Mo4CH2 [Pbam], V_H^{×} defect, at the H-rich extreme | ML-r2SCAN meta-GGA | defect formation energy 1.2 eV
Au2Ga/GaN(10-10) stack | ML-r2SCAN meta-GGA | γ_int 0.9 J/m2
calcium magnesium platinum phosphide (CaMgPt2P2) [C2/m] | ML-HSE06 hybrid DFT | estimated band gap E_g 0.0 eV
Sc6Cu2AgAs3O5 [P4/mmm] | ML-r2SCAN+rVV10 | shear modulus μ 56 GPa